{"formula": "ferroelectric orthorhombic HfO2 (110)/tetragonal ZnP2 (001) stack", "xc": "ML-r²SCAN+rVV10 with HSE06 band edges", "hole barrier from HfO2 into ZnP2 [eV]": -2.80}
{"formula": "cubic PbTe (110)/SiC (110) [F-43m] stack", "xc": "ML-r²SCAN+rVV10 with HSE06 band edges", "hole barrier from PbTe into SiC [eV]": 1.04}
{"formula": "orthorhombic BaZnF4 (010)/tetragonal AuI (001) stack", "xc": "ML-r²SCAN+rVV10 with HSE06 band edges", "hole barrier from BaZnF4 into AuI [eV]": -3.81}
{"formula": "pyrochlore Ca2Ta2O7 (100)/rhombohedral InF3 (01-12) stack", "xc": "ML-r²SCAN+rVV10 with HSE06 band edges", "hole barrier from Ca2Ta2O7 into InF3 [eV]": 4.60}